A fitted model's guesses for real and hypothetical materials.

triclinic Ga3YO6 in P1, evaluated at temperature T = 300 K | ML-r²SCAN | lattice thermal conductivity κ_pure of isotopically pure material 4 W m-1 K-1
orthorhombic HfCs2O3 in Pnma | ML-r²SCAN | r2SCAN-BTE orientationally averaged lattice thermal conductivity at 300 K in the isotopically pure limit 1.1 W m-1 K-1
hexagonal ordered WSe1.5S0.5 in P-6m2, evaluated at temperature T = 300 K | ML-r2SCAN+rVV10 | lattice thermal conductivity κ_pure of isotopically pure material 64 W m-1 K-1
BaTmCuS3 in Pnma, temperature: 300 | ML-r²SCAN | r2SCAN-BTE orientationally averaged lattice thermal conductivity at 300 K in the isotopically pure limit 2.4 W m-1 K-1